Machine-learning estimates, not calculations

| formula | symmetry | case | functional | migration barrier [eV] |
|---|---|---|---|---|
| 4H-silicon carbide | - | interstitial Ru diffusion, q = +1 | estimated hybrid DFT (HSE06) | 2.4 |
| monoclinic hafnia | - | N–vacancy pair moving on the O sublattice, q = -1 | ML-predicted DFT (r2SCAN) | 3.07 |
| corundum aluminum oxide | - | interstitial Cr diffusion, q = +2 | surrogate DFT (r2SCAN) | 3.93 |
| zinc-blende boron arsenide | - | Mn–vacancy pair moving on the B sublattice, q = -1 | estimated DFT (r2SCAN) | 3.54 |
| GaN | P63mc | F migration by the interstitial mechanism, wurtzite, charge +1 | estimated DFT (r2SCAN) | 1.78 |
| rutile germania | - | N–vacancy pair moving on the O sublattice, q = -1 | ML-predicted DFT (r2SCAN) | 3.66 |
| monoclinic zirconium dioxide | - | interstitial Cd diffusion, q = +2 | ML-DFT (r2SCAN) | 2.38 |
| anatase titania | - | Ta–vacancy pair moving on the Ti sublattice, q = -3 | ML-hybrid DFT (HSE06) | 2.91 |